Estimates, from a fitted model

# ML-estimated relative permittivity; ML-estimated bulk modulus [gigapascals]; ML-estimated formation enthalpy [eV/atom]; ML-estimated melting point [K]; ML-estimated hardness H [GPa]
Sr2Ca(InO3)2 is 17.8 111 -2.59 1900 6.3
LaTaTiSi2O10 is 20.0 121 -3.28 1800 8.8
Sr2NbGdO6 is 31.6 140 -3.37 2500 6.7
indium trichloride (InCl3) is 6.4 13.4 -1.40 680 0.68
RbYbN4O12 is 5.3 24.0 -1.00 640 1.72
cubic Ga2PtS4 [Fd-3m, no. 227] is 10.2 46.4 -0.79 1300 3.71
Ag3S2BrO6 is 9.6 37.9 -1.00 750 1.47
AgCo(SeO4)2 is 8.0 51 -0.82 830 3.89
Ba2La5NbS4O8 is 20.3 84 -3.29 2000 4.99
LiAl3NiN4 is 12.1 148 -1.19 1800 13.3
PbZr0.87Ti0.13O3 is 109 108 -2.68 1600 5.4
tetragonal NaGeBO4 [I-4, no. 82] is 6.3 73 -2.32 1400 6.1
La4Pr2MnCoO12 is 25.1 143 -3.25 2000 7.5
Fe2Cu9O14 is 13.0 139 -0.93 1300 5.6
rhodium orthophosphate (RhPO4) is 6.8 85 -1.79 1300 12.2
Sr5Ta3.11Nb0.89O15 [P-3m1] is 34.0 128 -3.30 2000 7.8